Estimated by a model fitted to DFT

1. 3C-silicon carbide, Se_Si–Zn_C pair: ML-estimated HSE06 (remark: shallow levels aren't counted) transition level above valence band (+1/0) 0.73 eV
2. zincblende gallium(III) arsenide [F-43m], Ca_Ga–C_i pair: estimated HSE06 (remark: shallow levels aren't counted) transition level above valence band (+1/0) 0.38 eV
3. o-hafnia [Pca2_1], Br_O–Sc_Hf pair: estimated HSE06 binding energy (positive if they attract) (Br_O(-1) + Sc_Hf(-1) → Br_O–Sc_Hf(-2)) 0.3 eV
4. HfZrO4 [Pc], Y migration by the interstitial mechanism, ordered ferroelectric, charge +3: ML-estimated r²SCAN migration barrier 2.37 eV
5. θ-aluminum oxide, Zn_Al–N_i pair: ML-HSE06 (remark: shallow levels aren't counted) transition level above valence band (-1/-2) 3.76 eV
6. A-lanthana, Mg_La–N_O pair: surrogate HSE06 (remark: shallow levels aren't counted) transition level below conduction band (+4/+3) 3.8 eV
7. bixbyite In2O3 [Ia-3], C on O's site next to interstitial Cr: surrogate HSE06 binding energy (positive if they attract) (C_O(+6) + Cr_i(+2) → C_O–Cr_i(+8)) -3.03 eV
8. 2H-aluminum nitride, As_N–V_N pair: estimated HSE06 (remark: shallow levels aren't counted) transition level below conduction band (+1/0) 1.69 eV
9. diamond-cubic Ge [Fd-3m], O on Ge's site next to interstitial N: ML-estimated HSE06 binding energy (positive if they attract) (O_Ge(+1) + N_i(0) → O_Ge–N_i(+1)) 2 eV
10. wurtzite gallium(III) nitride [P6_3mc], Hf_Ga–Mn_Ga pair: ML-estimated HSE06 (remark: shallow levels aren't counted) transition level above valence band (+1/0) 1.2 eV
11. orthorhombic disilicon dinitride oxide, interstitial cobalt (Co_i) diffusion, q=+2: estimated r²SCAN migration barrier 0.44 eV
12. diamond (carbon), Cl_C–S_C pair: ML-predicted HSE06 binding energy (positive if they attract) (Cl_C(-2) + S_C(0) → Cl_C–S_C(-2)) 4.99 eV
13. rocksalt tantalum monocarbide, vacancy-mediated chromium diffusion on the carbon sublattice: ML-estimated r²SCAN migration barrier 4 eV
14. diamond cubic Si [Fd-3m], Se on Si's site next to interstitial Li: surrogate HSE06 (remark: shallow levels aren't counted) transition level below conduction band (+1/0) 0.05 eV
15. rutile GeO2 [P42/mnm], Si on Ge's site next to Sr on Ge's site: ML-estimated HSE06 (remark: shallow levels aren't counted) transition level above valence band (0/-1) 1.22 eV